A machine-learned model estimated all of the following values to approximate the stated functional; they are not calculations or measurements. Some random noise has been added.

With the ML-estimated r²SCAN functional, the relaxed adhesion energy (work per area to split the interface, minimized over which surface keeps the impurity) for the Sc(0001)/VB(111) (CrB structure) stack with chlorine impurities at 3.4e14 cm⁻² between the layers (remark: not checked against measurements) works out to 2.8 J/m^2.
Modelling one iron atom in an interstitial position at the buried interface of Hf<sub>2</sub>Ni-covered Si(100) (remark: an idealized interface) with ML-estimated r²SCAN, one finds that the bulk-to-interface segregation energy is -2.6 eV.
ML-estimated r²SCAN+rVV10 | IrO<sub>2</sub>(100) (rutile structure) covered first with 11.8 atoms/nm² of oxygen and then with W(110) (remark: this method has passed no lab check, and failed one on pairs that react) | relaxed work of separation (impurity left on the energetically preferred surface) | about 1.0 J/m^2
Turning to the Pt(111)/ReO<sub>3</sub>(110) (rhenium trioxide structure) interface with chlorine at 0.54 monolayer coverage (remark: not checked against measurements), the ML-estimated r²SCAN relaxed work of adhesion amounts to 0.0 J/m^2.
ML-estimated r²SCAN puts the segregation energy for one oxygen atom in an interstitial position at the Lu<sub>5</sub>Si<sub>3</sub>/Si(100) interface (remark: an idealized interface) at -1.2 eV.
ML-estimated r²SCAN predicts the relaxed work of adhesion for an overlayer of CoAl(110) on LiAlO<sub>2</sub>(100) (γ-LiAlO2 structure) with 11.4 hydrogen atoms per square nanometre at the buried interface (remark: not checked against measurements) to be 0.2 J/m^2.
For a cluster of two Mg substituted next to a vacancy in diamond cubic Si (Fd-3m) with chromium at an interstitial site attached (remark: all defects neutral), the stepwise interstitial binding energy at the ML-estimated HSE06 level of theory is 2.25 eV.
The ML-estimated HSE06 number for the complex binding energy (neutral pair from neutral constituents, energy released on pairing) of the Pd-La pair (Pdᵢ–La_Si) in Si-I is 2.21 eV.
With the ML-estimated r²SCAN+rVV10 functional, the work of separation after relaxation for Al(111) on Ti-terminated TiB<sub>2</sub>(0001) (aluminium diboride structure) with nitrogen at a coverage of 0.56 ML trapped beneath the film (remark: this method has passed no lab check, and failed one on pairs that react) works out to about 2.6 J/m^2.
